These calculated values have been blurred a little, so none is exact

[approximate HSE06] hafnium dioxide (Pca2_1, orthorhombic), Ta_{Hf}-Zr_{Hf} associate: E_b (Ta_{Hf}^{1+} + Zr_{Hf}^{0} ⇌ (Ta_{Hf}–Zr_{Hf})^{1+}, > 0 is attractive) = -0.08 eV
[approximate HSE06] 3C-carborundum, H_{i}-H_{i} associate: E_b (H_{i}^{1-} + H_{i}^{1+} ⇌ (H_{i}–H_{i})^{0}, > 0 is attractive) = 1.4 eV